1. rhombohedral Ce₄Y₉Se₁₅ (R3̄m): ML-DFT-r2SCAN electrical resistivity at 300 K 70 uOhm cm
2. bismite-structured bismuth oxide (1̄01)/platinum(111) interface: ML-r2SCAN+rVV10 with HSE06 band edges φ_Bn 2.0 eV
3. fluorite-type praseodymium dihydride (110) grown on α-Al(100), coincidence cell 2: ML-r2SCAN+rVV10 (remark: this method failed a lab check) work of interfacial separation 1.5 J/m²
4. orthorhombic Ce₃InS₆ (P2₁2₁2): ML-DFT-r2SCAN m_h* 33 m_e
5. Li2O2 (I-4m2): ML-r2SCAN0 electronic contribution to the dielectric constant 2.5
6. non-crystalline Ge₀.₁Sb₀.₁₃Se₀.₇₇: an ML model of a learned potential density ρ 4.5 g/cc
7. monoclinic Ag₄MgPb (C2/m): ML-DFT-r2SCAN E_f 0.0 eV atom⁻¹
8. non-crystalline Ta₀.₈₆Ge₀.₀₈Ti₀.₀₆O₂.₄₃: ML-r2SCAN+rVV10 (remark: a learned potential made the glass) E 91 GPa
9. tetragonal Mg₂Ta₂Re₃B₆ (P4₁2₁2): ML-DFT-PBEsol electrical resistivity at 300 K 71 uOhm cm
10. Zr3WIr5 (R-3): ML-DFT-r2SCAN modulus of rigidity 92 GPa
11. silicon(110)/TiRu interface: ML-DFT-r2SCAN energy per unit interface area 0.8 J/m²
12. tetragonal Li₄ThW₄O₁₆ (I4₁/a): ML-DFT-r2SCAN incompressibility 62 GPa
13. VMnNi6 (P4/mmm): ML-DFT-r2SCAN incompressibility 210 GPa
14. orthorhombic Ca₃MgSi₂O₈ (P222₁): ML-r2SCAN+rVV10, averaged at 300 K mean hole effective mass m_h* 7 m_e
15. monolayer InSe on ZrSiSe: ML-r2SCAN+rVV10 work per unit area to rigidly separate the interface 0.3 J/m²
16. monoclinic ZrSnSe₃ (C2/m): ML-r2SCAN+rVV10 predicted bandgap 0.5 eV
17. Rb2TaTeCl5 (I4mm): ML-DFT-HSE06 predicted bandgap 2.1 eV
18. La4Mn3Si3O18 (P-1): ML-DFT-r2SCAN E_f -3.0 eV atom⁻¹
19. Li6Sn2Pd3Pt3 (I4/mmm): ML-r2SCAN+rVV10 E_f -0.6 eV atom⁻¹
20. orthorhombic FrCuS₂ (Cmcm): ML-DFT-r2SCAN effective mass of electrons 1.0 m_e
21. non-crystalline Ti₀.₈₄Ge₀.₁₁Ta₀.₀₅O₂.₀₂₅: ML-r2SCAN with HSE06's shift (remark: a learned potential made the glass; this method failed a lab check) predicted optical band gap E_g from the Tauc plot 4.1 eV
22. Zr2CaAl3 (Cm), (021) surface: ML-DFT-r2SCAN surface energy 1.3 J/m²
23. tetragonal OsIr₂ (I4/mmm): ML-DFT-PBEsol electrical resistivity at 300 K 6 uOhm cm
24. hexagonal Ba₄Rh₂CuPd (P6̄m2): ML-r2SCAN+rVV10 Drude plasma frequency 2.2 eV